{"formula": "(0001) AuSrAs surface", "sg": "P-6m2", "xc": "ML-GGA-PBEsol", "workfunction [eV]": 1.64}